Surrogate-model predictions

HfO2 (Pca21), Fe on Hf's site next to interstitial Co
functional: ML-estimated HSE06
pair binding energy ((Fe_Hf-Co_i)′′ from Fe_Hf′′ + Co_i^{×}, > 0 is attractive): 0.73 eV

4H-SiC (P63mc), Sn on C's site next to interstitial Li
functional: ML-HSE06
pair binding energy ((Sn_C-Li_i)^{••} from Sn_C^{•} + Li_i^{•}, > 0 is attractive): 0.17 eV

HfZrO4 (Pc), B on Hf's site next to Ga on Zr's site, an ordered alloy
functional: surrogate HSE06
pair binding energy ((B_Hf-Ga_Zr)^{•} from B_Hf^{•} + Ga_Zr^{×}, > 0 is attractive): 1.17 eV

α-quartz silica (P3221), O interstitial adjacent to Na in an interstitial position
functional: surrogate HSE06
pair binding energy ((Na_i-O_i)^{•} from Na_i^{•} + O_i^{×}, > 0 is attractive): 0.22 eV

corundum (alumina), S atom occupying an O lattice site adjacent to a Ge atom occupying an Al lattice site
functional: ML-estimated HSE06
pair binding energy ((Ge_Al-S_O)′′′ from Ge_Al′′′ + S_O^{×}, > 0 is attractive): 1.04 eV

gallium nitride, Zr atom occupying a Ga lattice site adjacent to a Cl atom occupying a N lattice site
functional: surrogate HSE06
pair binding energy ((Cl_N-Zr_Ga)^{•••} from Cl_N^{••} + Zr_Ga^{•}, > 0 is attractive): -1.06 eV

cubic diamond (carbon), O on a lattice site adjacent to N on a lattice site
functional: ML-predicted HSE06
pair binding energy (n-type limit, E_F = E_c, > 0 is attractive): 3.59 eV

silicon, Fe in an interstitial position adjacent to S on a lattice site
functional: ML-HSE06
pair binding energy ((S_Si-Fe_i)^{••} from S_Si^{•} + Fe_i^{•}, > 0 is attractive): 0.31 eV

m-zirconia, F in an interstitial position adjacent to a Be atom occupying a Zr lattice site
functional: estimated HSE06
pair binding energy (n-type limit, E_F = E_c, > 0 is attractive): 0.07 eV

beta-Ga2O3 (C2/m), Lu on Ga's site next to interstitial H
functional: surrogate HSE06
pair binding energy (n-type limit, E_F = E_c, > 0 is attractive): 0.1 eV